Output of a DFT surrogate for possibly hypothetical materials (not first-principles results):

[ML-r²SCAN] Pt5Cu2Sn (P4/mmm): bulk modulus = 217 GPa
[ML-r²SCAN] Cu2BeSnSe3S (Cm): bulk modulus = 71 GPa
[ML-r²SCAN+U] Sr2TeMoO6 (P2_1): bulk modulus = 71 GPa
[ML-r²SCAN] Sc2NbPd10Pt4 (Cmmm): bulk modulus = 197 GPa
[ML-r²SCAN] Zr3NiSi2 (Cmcm): bulk modulus = 150 GPa
[ML-r²SCAN] La2YCuS5 (P4/mmm): bulk modulus = 82 GPa
[ML-r²SCAN+rVV10] Sb4Zn5Bi (I4/mmm): bulk modulus = 57 GPa
[ML-r²SCAN] Sc5PtIn4 (P4/mmm): bulk modulus = 80 GPa
[ML-r²SCAN+rVV10] K4Cu15Ge6Sb25 (Pmmn): bulk modulus = 50.9 GPa
[ML-r²SCAN] Zn4HfN4 (C2/c): bulk modulus = 140 GPa
[ML-r²SCAN] HoRhCr11 (C2/m): bulk modulus = 93 GPa
[ML-r²SCAN] AuGeNbO5 (P31m): bulk modulus = 86 GPa
[ML-r²SCAN+U] ZrTiV2O6 (Pm): bulk modulus = 174 GPa
[ML-r²SCAN] GaPd2Rh5 (I4/mmm): bulk modulus = 229 GPa
[ML-r²SCAN] Zr3CoSb2Ge2 (P3m1): bulk modulus = 113 GPa
[ML-r²SCAN] Zr8C7Te2 (P-3m1): bulk modulus = 120 GPa
[ML-r²SCAN] Cs2BaMgAs2O6F4 (P6_3/mmc): bulk modulus = 45.7 GPa
[ML-r²SCAN+rVV10] C10H18Se4Pb (P-1): bulk modulus = 12.4 GPa
[ML-r²SCAN] Ce2Mg4Pd4Pt4Au (R-3m): bulk modulus = 118 GPa
[ML-r²SCAN] TiMnCu4Zn2 (P4/mmm): bulk modulus = 135 GPa
[ML-r²SCAN] KSc2LaAsTe3 (P-3m1): bulk modulus = 45.0 GPa
[ML-r²SCAN+rVV10] BeZn2Sn4Bi2Te12 (Cc): bulk modulus = 26.6 GPa
[ML-r²SCAN] Ti3FeCu6Se8S (C222): bulk modulus = 49.5 GPa
[ML-r²SCAN] V8Co (C2/m): bulk modulus = 182 GPa